Q: What does ML-RPBE give for the (114) facet of MnPt<sub>5</sub>As (manganese platinum arsenide) (space group P4/mmm, no. 123)?
A: The RPBE adsorption energy of C is 2.21 eV.

Task: estimate the ML-r²SCAN result for ordered Mg<sub>0.4</sub>Cd<sub>0.6</sub>Se (space group I-4m2, no. 119) (T = 300 K).
Answer: isotopically pure lattice thermal conductivity 5.3 W/(m K)

Q: What does ML-r²SCAN give for BaGa on amorphous Al2O3 (remark: a learned potential made the glass; this method failed a lab check)?
A: The effective gate work function φ<sub>m</sub>,eff is 3.24 eV.

Task: estimate the ML-r2SCAN+rVV10 result for amorphous La54Zr24Nb19Hf3 oxide (remark: a learned potential made the glass).
Answer: energy of formation -3.59 eV atom⁻¹